# A fitted model's guesses for real and hypothetical materials (not calculations)

formula; symmetry; system; method; depth of the defect's deepest level from the nearer band edge [eV]
La3InS6; P21212, no. 18; P substitutional on S; ML-r2SCAN, against HSE06's band edges; 0.7
magnesium methanide (Mg2C); Fm-3m, no. 225; Na in an interstitial position; ML-r2SCAN, against HSE06's band edges; 0.13